These calculated values have been blurred a little, so none is exact

Al on the Ga sublattice next to N substituting for O in β-Ga2O3 was studied in approximate HSE06 (remark: Al_Ga–N_O(+5) may not be converged; the host may rearrange around Al_Ga–N_O(+5)), where its pair binding energy for a Fermi level at the host's own trapped hole's level equals -0.08 eV.
Within approximate HSE06, the S_O substitutional defect immediately neighbouring Ba occupying one Hf site in monoclinic HfO2 (remark: Ba_Hf–S_O(+4) may not be converged; the host may rearrange around Ba_Hf(0)) is found to have an energy released by the reaction Ba_Hf(0) + S_O(+4) → Ba_Hf–S_O(+4) of 3.91 eV.